Estimates from a network trained on simulations (not first-principles results)

When the ScCu/H-terminated diamond(111) interface is calculated with ML-r2SCAN, the interfacial energy per unit area (γ_int) is 0.3 J m-2.
We ran ML-r²SCAN+rVV10 with HSE06 band edges on Au(001) on Ca-ended CaSnO3(010) (orthorhombic perovskite structure) and found that its n-type SBH is 1.5 eV.
We ran ML-r2SCAN on tetragonal ZnCoAu4 in No. 123 and found that its formation energy is 0.0 eV per atom.
We ran ML-r2SCAN on As2ZrRh in Imm2 and found that its bulk modulus B is 142 GPa.
We ran ML-r²SCAN with HSE06 band edges on the FeSn/AlGaN2(000-1) interface (remark: this method failed a lab check) and found that its n-type SBH is 2.1 eV.
We ran ML-r²SCAN+rVV10 with HSE06 band edges on the Cd(0001)–SrMoO4(001) (scheelite structure) interface and found that its n-type SBH is 0.8 eV.
We ran ML-r²SCAN with HSE06 band edges on ScB2 on CdS(0001) (remark: this method failed a lab check) and found that its n-type SBH is -0.1 eV.
We ran ML-r²SCAN+rVV10 on monoclinic Ta4Ti4CaBa3Na4O24 in No. 8 and found that its predicted energy gap is 2.4 eV.
When WC(11-20) grown on Li2Te(111) is calculated with ML-r²SCAN+rVV10 (remark: this method failed a lab check), the separation work is 1.2 J m-2.
When amorphous Zr0.6Al0.4O1.54N0.17 on 4H-SiC is calculated with ML-r²SCAN with hybrid band edges (remark: a learned potential made the glass; this method failed a lab check), the CBO (barrier for electrons) is 0.4 eV.
We ran ML-r2SCAN on the CaGe/InP(001) interface and found that its interfacial energy per unit area (γ_int) is -0.3 J m-2.
We ran ML-r²SCAN+rVV10 on trigonal Sn2Pt2LaSr in No. 164 and found that its formation energy is -1.0 eV per atom.
When amorphous B22H45Ta33 at 1.384 g/cm³ is calculated with ML-r²SCAN+rVV10 (remark: a learned potential made the glass), the ΔE_form is -0.1 eV per atom.
When Ti2MoSi in Ama2 is calculated with ML-r2SCAN, the formation energy is -0.5 eV per atom.
When the (010) face of triclinic V4Mg2O9 in No. 2 (from the bulk band edges) is calculated with ML-HSE06, the VBM depth below vacuum is 5.4 eV.
We ran ML-r²SCAN+rVV10 with HSE06 band edges on PdCoO2(0001) on InF3(01-12), coincidence cell 2 (remark: this method failed a lab check) and found that its n-type SBH is 1.0 eV.
When a largely disordered LaW/amorphous HfSiO4 gate stack, with 2 O/nm² at the interface is calculated with ML-r2SCAN (remark: a learned potential made the glass; this method failed a lab check), the EWF is 3.5 eV.
When K2Lu2HfO6 in C2/m is calculated with ML-r2SCAN, the formation energy is -3.2 eV per atom.
We ran ML-PBEsol+U on Ca2TiO4 in Fd-3m and found that its static k value is 12.
We ran ML-r2SCAN on the (130) face of orthorhombic AgTi2 in No. 63 and found that its adsorption energy E_ads of O at the r2SCAN level is -3.5 eV.
We ran ML-r²SCANh on rhombohedral ScCu3Te3 in No. 148 and found that its predicted energy gap is 1.1 eV.
When CoPt(001) grown on HfO2(010) [Pbca] is calculated with ML-r²SCAN+rVV10 (remark: this method failed a lab check), the separation work is 2.2 J m-2.
We ran ML-r²SCAN+rVV10 on CoSi2(111)/1L SnSe2 and found that its unrelaxed W_sep is 1.2 J m-2.
We ran ML-r2SCAN on a Mn3Ir/amorphous ZrO2 gate stack (remark: a learned potential made the glass) and found that its rigid work of separation is 2.7 J m-2.